Approximate values from a learned model.

Formula	Space group	System	Method	Remark	Result
Pt3 W1	#123	-	ML-r²SCAN	-	plasma frequency 6.4 eV
amorphous SiO2–HfO2 dielectric stack incorporating a layer of V–Mo–O with cation fractions of 75% V and 25% Mo	-	-	ML-r²SCAN	a learned potential made the glass; this method failed a lab check; the HfO2 is largely crystalline	threshold shift -0.24 V
Au3 Ta1	#123	-	ML-r²SCAN	-	phonon-limited resistivity at 300 K 13 μΩ cm
amorphous Hf79Lu13Al8 oxide	-	-	ML-r²SCAN+rVV10	a learned potential made the glass	Young's modulus 147 GPa
C2 Nb1 Ti1	#141	-	ML-r²SCAN	-	phonon-limited resistivity at 300 K 19 μΩ cm
Ta2Se–ML ZrS2 interface	-	-	ML-r²SCAN+rVV10	-	unrelaxed work of separation 0.4 J/m²
Ba1 Nb2 O6 Sr1	#31	-	ML-r²SCAN	-	bulk modulus 175 GPa
25.5In2O3·45.3SnO2·20.4Al2O3·8.8HfO2 glass	-	-	ML-r²SCAN+rVV10	a learned potential made the glass	formation energy -2.3 eV/atom
Ge36Te14Se35S15 glass	-	-	ML-r²SCAN+rVV10	a learned potential made the glass	Young's modulus 20 GPa
N2 Nb1 V1	#194	point defect Vac_N^0, nitrogen chemical potential at its upper limit	ML-r²SCAN	-	formation energy 2.7 eV
C13H16S5	P21	neutral S vacancy, S-rich	ML-r²SCAN+rVV10	-	formation energy 0.6 eV
crystalline HfIr/amorphous HfSiO4 interface, interfacial oxygen 7 nm⁻²	-	-	ML-r²SCAN	a learned potential made the glass; this method failed a lab check	effective work function 4.5 eV
amorphous SiO2/HfO2 with an oxide layer of 75% Nb and 25% Si	-	-	ML-r²SCAN	a learned potential made the glass; this method failed a lab check; the HfO2 is largely crystalline	threshold shift -0.20 V
H3 Na1 Zn1	#1	-	ML-r²SCAN	-	electronic permittivity by r2SCAN 3.2
Cd1 Sb2 Y6	#189	point defect V_Sb^0, antimony chemical potential at its upper limit	ML-r²SCAN+rVV10	-	formation energy 4.4 eV
GaAs0.5P0.5/In0.3125Al0.25Ga0.4375P on GaP(001)	-	-	ML-HSE06 + SOC	this method failed a lab check	hole barrier from the first layer into the second 0.4 eV
Ta5Si3/H-terminated diamond(100)	-	-	ML-r²SCAN with HSE06 band edges	this method failed a lab check	electron barrier 4.9 eV
K(110)/X1 oxyorthosilicate-structured La2SiO5(100) interface	-	-	ML-r²SCAN+rVV10 with HSE06 band edges	-	electron barrier 1.5 eV
Ag1 O5 Sb1 Ti1	#15	point defect Ti_Sb	ML-r²SCAN with HSE06 band edges	further charges may be stable	transition level above valence band (0/-1) 1.0 eV
Mg7SiN6	P21/m	-	ML-r²SCAN	-	electronic permittivity by r2SCAN 4.7
Bi3 Se6 Y1	#164	-	ML-DD-RSH-CAM with spin-orbit coupling	-	estimated band gap 0.9 eV
Cu3 Fe1 P12 Si8	#1	-	ML-HSE	-	estimated band gap 0.8 eV
Al1 In1 Re3 Rh3 Sc5	#188	-	ML-r²SCAN	-	plasma frequency 2.9 eV
Fe1 Mn1 Na1 O4	#91	(112) surface	ML-r²SCAN	-	ionization energy 5.0 eV
In3ReO8	C2	-	ML-r²SCAN	-	bulk modulus 134 GPa
Fe8 Ta1	#139	(332) surface	ML-r²SCAN	-	surface energy 2.6 J/m²
Zn2Ga2Ag2Te3S3	Pm	(20-1) surface	an ML model of the study of adsorption in HSE06+D4 (starting from r²SCAN+rVV10's structures)	-	adsorption energy of O by HSE06+D4 1.6 eV
Ia-3d Y3Al5O12(100) on R-3m Ba3V2O8(0001)	-	-	ML-r²SCAN+rVV10 with HSE06 band edges	-	valence offset (film less substrate) 0.2 eV
F6 Ni1 Pu1	#148	-	ML-r²SCAN+U	-	shear modulus 26 GPa
Si0.68Sc0.27La0.05O0.998N0.561 glass	-	-	an ML model of a learned potential	-	density 3.2 g/cm³
Au3 Co2 Zn1	#123	(100) surface	ML-r²SCAN	-	surface energy 1.3 J/m²
66Sc2O3·34La2O3 glass	-	-	ML-r²SCAN	a learned potential made the glass	static dielectric constant 23